Source of all values: a machine-learned model estimating the named method's output, not calculations or measurements. Some random noise has been added.

For a system consisting of a vacancy whose nearest neighbours include two Be and one N in germanium, the estimated HSE06 overall cluster binding energy (all species neutral, positive when more stable than the fully separated parts) is about 2.82 eV.
If you need the interface segregation energy (referenced to the dopant inside the semiconductor, negative if the best interface site attracts it) for the Cr interstitial at the amorphous Al0.8Y0.2O1.5/Ge(001) interface (remark: an idealized interface; a learned potential made the glass), estimated r2SCAN gives about -2.0 eV.
In the estimated r2SCAN description of one F atom in an interstitial position placed at the WGe2-on-Si(111) interface (remark: an idealized interface), the segregation energy per dopant atom is -1.2 eV.
For a film of Nb(110) on MgO(001) (rock salt structure) with B at 0.22 monolayer coverage at the interface (remark: not checked against measurements), the work of separation (relaxed, with the impurity staying on whichever surface gives the lower energy) at the estimated r2SCAN level of theory is 0.84 J/m2.
The estimated HSE06 result for the binding energy (cost of moving the two defects far apart, all species neutral) of Cu occupying one Te site next to Si at a site normally held by Mo in monolayer MoTe2 is 1.55 eV.
For a system consisting of an extra F atom between lattice sites held at a dopant-vacancy complex of composition C2V in Si (Fd-3m) (remark: all defects neutral), the estimated HSE06 interstitial trapping energy is 3.0 eV.
Q: What is the estimated HSE06 defect binding energy (pair and separate parts all uncharged, positive means bound) for a pair of adjacent defects in silicon comprising substitutional Ag on the Si site and an interstitial F atom? A: about 1.6 eV.
For reference, the estimated r2SCAN segregation energy (negative when the best interface site is more stable than a site inside the semiconductor) for amorphous HfO2 on Si3Ge(001) with one B atom in place of a host Si atom at the interface (remark: an idealized interface; a learned potential made the glass) is -0.71 eV.
For the neutral-state binding energy for a substitutional P atom with substitutional Cl as its nearest neighbour in Ge (Fd-3m), the estimated HSE06 value is 1.6 eV.
Estimated interfacial work of separation for a layer of Nb(110) on a substrate of Ta-ended Ta2B(001) (CuAl2 structure) with N at 0.33 monolayer coverage sandwiched between them (remark: not checked against measurements) (estimated r2SCAN): 4.12 J/m2.
For a monovacancy with two Ge and two P substituted in its first shell in silicon (remark: all defects neutral), the total vacancy-dopant binding energy expected from estimated HSE06 is 4.2 eV.
With estimated HSE06, the pair dissociation energy (energy needed to split the neutral pair into isolated neutral defects) for the Ta_i defect as a nearest neighbour of substitutional Nb on the Ge site in SiGe (F-43m) is about 1.69 eV.
Estimated HSE06 puts the binding energy of the added interstitial for a single C interstitial trapped by a dopant-vacancy complex of composition In2V in Ge (Fd-3m) (remark: all defects neutral) at 4.12 eV.
According to estimated HSE06, the full dissociation energy (cost of separating the cluster into a vacancy and individual dopants, all neutral) for a vacant site bordered by two Ga and one S in substitutional positions in Si equals 5.4 eV.
Q: What is the estimated r2SCAN segregation energy per atom (most stable interface position minus a position inside the semiconductor) for the Zn-on-Si substitution at the WGe2/Si(111) interface (remark: an idealized interface)? A: -1.76 eV.
As for H on the Mo sublattice and an added Cr atom on top of the layer on neighbouring sites in monolayer MoTe2, the pair stabilization energy (energy saved by combining two neutral defects into a neutral complex) with estimated HSE06 comes out at 3.0 eV.
